| Crystal | Space group | System | Theory | Remark | Result |
|---|---|---|---|---|---|
| BaGe2O5 | P2_1/c, #14 | - | ML-r²SCAN+rVV10, averaged at 300 K | - | mean hole mass 7.3 mₑ |
| Ca3AcMn2O8 | Amm2 | - | ML-HSE06 | - | estimated band gap 0.00 eV |
| LiSc3Se4 | P-62m, #189 | - | ML-r²SCAN+rVV10 | - | estimated band gap 0.00 eV |
| Ga0.75In0.25As/Ga0.0625In0.9375P interface, coherently strained to (001)-oriented GaAs | - | - | ML-HSE06 + SOC | this method failed a lab check | electron barrier from the first layer into the second 0.10 eV |
| LaHg | Pm-3m, #221 | - | ML-r²SCAN | without LO-TO splitting | top optical phonon 105 cm⁻¹ |
| CsB5C12 | P1, #1 | Li in an interstitial position (Li_i), under the most favorable growth conditions for the defect | ML-r²SCAN with HSE06 band edges | further charges may be stable | formation energy with Fermi level in mid gap 0.24 eV |
| K14Tl5Zn7BiTe18 | R3 | (21-31) surface | ML-r²SCAN+rVV10 | - | surface energy 0.35 J/m² |
| amorphous Si28Ge24Te25Sn23 | - | - | ML-r²SCAN with HSE06's shift | a learned potential made the glass; this method failed a lab check | estimated Tauc gap 0.39 eV |